Values estimated by a neural network for materials that may not exist.

ML-r²SCAN run on Ir2HfIn(0001) in R-3m finished: adsorption energy of OH by r2SCAN = -0.03 eV
ML-RPBE run on Mg2Zr5N3(0001) in R-3m finished: adsorption energy of Cl by RPBE = -2.74 eV
an ML model of the study of adsorption in HSE06 (starting from r²SCAN's structures) run on PdTe5(111) in P2/m finished: adsorption energy of CO by HSE06 = -0.14 eV
ML-RPBE run on Ni2Rh(310) in C2/m finished: adsorption energy of H by RPBE = -0.43 eV
an ML model of the study of adsorption in HSE06+D4 (starting from r²SCAN's structures) run on MgHg12(321) in Im-3 finished: adsorption energy of S by HSE06+D4 = -0.50 eV
ML-RPBE run on BiOS in I4/mmm, (112) surface finished: adsorption energy of H by RPBE = 0.00 eV
an ML model of the study of adsorption in HSE06 (starting from r²SCAN's structures) run on Sr2LaCu2GaO7(001) in Ima2 finished: adsorption energy of N by HSE06 = 2.17 eV
ML-r²SCAN run on Nb2VW(100) in Fm-3m finished: adsorption energy of H by r2SCAN = -0.96 eV
ML-RPBE run on YIrAl4Si2 in P4/mmm, (103) surface finished: adsorption energy of C by RPBE = 3.05 eV
ML-r²SCAN run on LaZn6Si2(111) in Pma2 finished: adsorption energy of H by r2SCAN = -0.22 eV
an ML model of the study of adsorption in HSE06+D4 (starting from r²SCAN's structures) run on Co5Si2B(100) in I4/mcm finished: adsorption energy of CO by HSE06+D4 = -2.11 eV
ML-RPBE run on Sc2RuSi(001) in Amm2 finished: adsorption energy of CH3 by RPBE = 0.35 eV